Surrogate-model predictions

estimated HSE06 gives an Y(Sn)-Ta(Sn) pair in cassiterite (SnO2) (remark: shallow levels aren't counted) a donor level (0/+) above Ev of 0.39 eV.